- rhombohedral BeZnSeTe in R3m, In_{Zn} defect: ML-HSE06 (remark: further charges may be stable) transition level above valence band (+1/0) 2.0 eV
- orthorhombic rubidium potassium indium antimonide Rb₂KInSb₂ in Ibam, Ba_{K} defect: ML-HSE06 (remark: further charges may be stable) transition level above valence band (+1/0) 1.2 eV
- orthorhombic calcium magnesium arsenide Ca₂MgAs₂ in Cmc2₁, Al_{Mg} defect: ML-HSE06 (remark: further charges may be stable) transition level above valence band (+1/0) 1.9 eV
- trigonal magnesium calcium phosphide MgCa₂P₂ in P3̄m1, Caᵢ defect: ML-r2SCAN+rVV10 with HSE06 band edges (remark: further charges may be stable) transition level above valence band (+1/0) 2.0 eV
- rhombohedral ordered Cd₀.₈Zn₀.₂S in R3m, Cr_{Cd} defect: ML-r2SCAN with HSE06 band edges (remark: further charges may be stable) transition level above valence band (+1/0) 1.0 eV
- orthorhombic mercury cadmium telluride HgCd₂Te₃ in Cmc2₁, Hᵢ defect: ML-HSE06 (remark: further charges may be stable) transition level above valence band (+1/0) 1.0 eV
- tetragonal AgTl₂AsS₂ in I4̄m2, S_{As} defect: ML-r2SCAN+rVV10 with HSE06 band edges (remark: further charges may be stable) transition level above valence band (+1/0) 0.3 eV
- Zn2Ge2AsN3 in C2, Zn vacancy: ML-DD-RSH-CAM (remark: further charges may be stable) transition level above valence band (+1/0) 0.5 eV
- orthorhombic La₂Ta₃O₈S₂ in Pnnm, Hᵢ defect: ML-r2SCAN with HSE06 band edges (remark: further charges may be stable) transition level above valence band (+1/0) 0.7 eV
- monoclinic ordered Cd₀.₅Zn₀.₅Te in Cm, Zr_{Zn} defect: ML-HSE06 (remark: further charges may be stable) transition level above valence band (+1/0) 1.4 eV
- triclinic strontium molybdenum nitride SrMoN₃ in P1, Liᵢ defect: ML-r2SCAN with HSE06 band edges (remark: further charges may be stable) transition level above valence band (+1/0) 1.5 eV
- Sr3Mg2P4 in P6322, Mg on P's site: ML-r2SCAN with HSE06 band edges (remark: further charges may be stable) transition level above valence band (+1/0) 0.8 eV
- CaAl2O4 in P21/m, Ho on Al's site: ML-DD-RSH-CAM (remark: further charges may be stable; 4f levels left out) transition level above valence band (+1/0) 1.9 eV
- cubic zinc oxide (ZnO) in Fm3̄m, Hᵢ defect: ML-r2SCAN with HSE06 band edges (remark: further charges may be stable) transition level above valence band (+1/0) 2.6 eV
- SrCaP2 in P-62m, O on P's site: ML-r2SCAN+rVV10 with HSE06 band edges (remark: further charges may be stable) transition level above valence band (+1/0) 0.1 eV
- Rb2NiWS4 in Fddd, Gd on Ni's site: ML-HSE06 (remark: further charges may be stable; 4f levels left out) transition level above valence band (+1/0) 1.5 eV
- orthorhombic sodium monophosphide (NaP) in P2₁2₁2₁, Si_{P} defect: ML-HSE06 (remark: further charges may be stable) transition level above valence band (+1/0) 0.2 eV
- MgAl2SiN4 in I-42m, Sc on Mg's site: ML-r2SCAN with HSE06 band edges (remark: further charges may be stable) transition level above valence band (+1/0) 4.2 eV
- trigonal Sr₃V₆O₆N₈ in P3̄, Va_{O} defect: ML-DD-RSH-CAM (remark: further charges may be stable) transition level above valence band (+1/0) 2.3 eV
- orthorhombic aluminum fluoride (AlF₃) in Cmcm, Hᵢ defect: ML-HSE06 (remark: further charges may be stable) transition level above valence band (+1/0) 7.0 eV
- monoclinic Sr₃NF₃ in P2₁/m, Nᵢ defect: ML-HSE06 (remark: further charges may be stable) transition level above valence band (+1/0) 1.4 eV
- FeAl2 in Fddd, Al on Fe's site: ML-r2SCAN+rVV10 with HSE06 band edges (remark: further charges may be stable) transition level above valence band (+1/0) 0.3 eV
- orthorhombic barium titanium fluoride Ba₃TiF₁₀ in Cmcm, Baᵢ defect: ML-r2SCAN with HSE06 band edges (remark: further charges may be stable) transition level above valence band (+1/0) 5.7 eV
- orthorhombic ordered Li₂Ge₀.₅Si₀.₅O₃ in Pmn2₁, vanadium substitutional on Li: ML-r2SCAN with HSE06 band edges (remark: further charges may be stable) transition level above valence band (+1/0) 4.9 eV
- monoclinic calcium cerium beryllium nitride Ca₄Ce₃Be₂N₈ in P2₁, Li_{Ca} defect: ML-r2SCAN with HSE06 band edges (remark: further charges may be stable) transition level above valence band (+1/0) 0.3 eV
- tetragonal Sc₇Ga(AsO₄)₈ in I4̄2m, Asᵢ defect: ML-HSE06 (remark: further charges may be stable) transition level above valence band (+1/0) 4.1 eV
- Li8TaNb7O24 in R3, Cr on Ta's site: ML-r2SCAN with HSE06 band edges (remark: further charges may be stable) transition level above valence band (+1/0) 2.0 eV
- Sr3AlP3 in Cmce, Zn on Al's site: ML-HSE06 (remark: further charges may be stable) transition level above valence band (+1/0) 0.1 eV
- cubic cadmium selenide (CdSe) in F4̄3m, La_{Se} defect: ML-r2SCAN+rVV10 with HSE06 band edges (remark: further charges may be stable) transition level above valence band (+1/0) 1.3 eV
- MgB2C2 in Cmce, Fe on Mg's site: ML-r2SCAN with HSE06 band edges (remark: further charges may be stable) transition level above valence band (+1/0) 0.2 eV
- rhombohedral dysprosium copper sulfide DyCu₃S₃ in R3̄, Vac_{Cu} defect: ML-r2SCAN with HSE06 band edges (remark: further charges may be stable; 4f levels left out) transition level above valence band (+1/0) 0.0 eV
- cubic cadmium sulfide (CdS) in F4̄3m, Nd_{Cd} defect: ML-r2SCAN with HSE06 band edges (remark: further charges may be stable; 4f levels left out) transition level above valence band (+1/0) 2.1 eV